Machine-learning estimates for known or invented materials (not first-principles results):

Formula, Symmetry, System, Functional, Remark, Result
a-Te₃₈Se₂₈Ge₂₇Si₇, -, -, ML-r2SCAN+D3, a learned potential made the glass, formation energy E_f -0.1 eV/atom
Cs3YBi2, Ibam, -, ML-HSEsol, -, predicted bandgap energy 0.9 eV
Al host with Cd solute at T = 800 K, -, -, ML-DFT-r2SCAN, -, ΔG_seg (bulk → GB) -0.4 eV
Ta₂AlC contact to H-terminated diamond(100), -, -, ML-DFT-r2SCAN, -, interface energy 2.5 J m⁻²
NbY₂O₅, No. 62, -, ML-DFT-r2SCAN, -, electronic contribution to the dielectric constant from r2SCAN 5.4
YbYO2BrF, P3m1, -, ML-DFT-HSE06, -, predicted bandgap energy 3.5 eV
"CdGeAs₂(101)/monoclinic Ga₂O₃(100), coincidence cell 2", -, -, ML-r2SCAN+rVV10, this method failed a lab check, work of separation 0.4 J m⁻²
Sn₂Ga₂Si, No. 82, -, ML-r2SCAN+rVV10, -, predicted bandgap energy 0.0 eV
Bi₆Fe₃Nb₁₈TaAs₂, No. 156, -, ML-DFT-PBEsol, -, ΔEf -0.2 eV/atom
Zn₆Ni₅, No. 71, -, ML-DFT-r2SCAN, -, mean linear CTE at 300 K 14 10⁻⁶/K
a-SrO-HfO₂ (molar ratio 84:16), -, -, ML-r2SCAN+rVV10, a learned potential made the glass, ΔEf -3.2 eV/atom
Y in Ag at 850 K, -, -, ML-DFT-r2SCAN, -, ΔG_seg (bulk → GB) -0.4 eV
amorphous Al49Si42Ti9 oxide, -, -, ML-r2SCAN+rVV10, a learned potential made the glass, ΔEf -3.1 eV/atom
PdIn, P63/mmc, (11-20) surface, ML-DFT-r2SCAN, -, work function φ 4.3 eV
Pd₄Mg₂Ca, No. 139, -, ML-DFT-r2SCAN, -, ΔEf -0.6 eV/atom
Sn₄SiO₄TeSe₅, No. 81, -, ML-DFT-r2SCAN, without LO-TO splitting, highest Γ-point phonon frequency 1034 1/cm
Nb₃Sb₂Se₅, No. 217, Se-site F, ML-DFT-HSE06, further charges may be stable, E(1+/0) - E_VBM 0.9 eV
BiLaK₂O₄, No. 10, (2 1 1̄) surface plane, ML-DFT-PBEsol, -, specific surface energy 0.4 J m⁻²
AlTi₄N₃(0001)/Mg₂PN₃(100), -, -, ML-r2SCAN+rVV10, this method failed a lab check, work of separation 2.0 J m⁻²
GaPt₇Sb₂, No. 139, -, ML-r2SCAN+rVV10, -, ΔEf -0.4 eV/atom
Hf3Zr2Hg2C2N2, R-3m, (0001) surface, ML-DFT-r2SCAN, -, work function φ 4.3 eV
SnBaI₄, No. 12, -, ML-r2SCAN+rVV10, -, bulk modulus 14 GPa
SnZn₅Ba₂, No. 63, -, ML-DFT-r2SCAN, -, predicted bandgap energy 0.0 eV
Al₂K₃As₃, No. 11, Al-site Ge, ML-DD-RSH-CAM, further charges may be stable, E(1+/0) - E_VBM 1.5 eV
PbZr0.5Ti0.5O3/LaScO3 on Hg0.5Ca0.5ZrO3(001), -, -, an ML model of a dielectric-dependent hybrid + spin-orbit coupling, this method failed a lab check, band offset CBM(second layer) − CBM(first layer) 2.1 eV
InPTe₄, No. 112, -, ML-r2SCAN+rVV10, -, predicted bandgap energy 0.6 eV
RbKAg4Te3, C2/m, -, ML-r2SCAN+rVV10, -, me* 0.17 mₑ
CuZn(110) on BaO(110) (rock salt structure), -, -, ML-r2SCAN+rVV10 with HSE06 band edges, -, n-type barrier height 0.8 eV
Hf₄GeN₃, No. 194, (0001) surface plane, ML-DFT-r2SCAN, -, work function φ 4.9 eV
BaGe₂P₂, No. 105, P-site O, ML-DFT-HSE06, further charges may be stable, E(0/1-) - E_VBM 0.8 eV
In5Te3, P63/mcm, -, ML-DFT-HSE06, -, predicted bandgap energy 0.0 eV
CsLiMgH4, P-1, -, ML-DFT-r2SCAN, -, me* 0.7 mₑ